Machine-learning estimates, not calculations

formula	space group	case	theory	E_bind (energy released on pairing) for Ca(Hf) (q = -2) + Mg(Hf) (q = -2) ⇌ (Ca(Hf)–Mg(Hf)) (q = -4) [eV]
o-HfO2	Pca21	Ca(Hf)–Mg(Hf)	ML-estimated HSE06	-0.57